Estimates, from a fitted model

# ML-estimated elastic constant C44 [GPa]; ML-estimated bulk modulus [GPa]; ML-estimated isotropic shear modulus [GPa]
Na3SiCl3O14: 12.2 27 14.3
Al2Ge: 33.2 71 36.6
Lu5Re24: 96 270 91
TlInO2: 26.0 90 33.7
YPtO3: 70 200 70
Lu4Si3: 52 90 57
Mg0.2Ne0.8: 3.11 4.2 3.56
FeCoAu: 65 160 52
PtBr2: 8.0 19 8.7
Be3Sb7: 33.9 55 35.1
CrRhZr: 54 170 53
Mg0.99Cu0.01F2: 59 100 54
Zr3SiCu2O10: 55 170 71
Nd2Ti2S7: 41.1 80 37.2
VZr2: 22.5 90 23.6
Mg0.97Mn0.03O2H2: 22.2 41 36.7
MoTiV: 51 180 56
Tb6Zn5Sb4O24: 76 160 71
TiGe (Fm-3m): 67 130 74
Mo0.9Fe0.1 (Im-3m): 102 260 114
Eu2In4O13Sn2: 74 180 73
Sr7P8O27: 36.0 70 34.4
Be0.6Al0.4: 63 100 69
Lu2Ba2O5: 53 100 49.8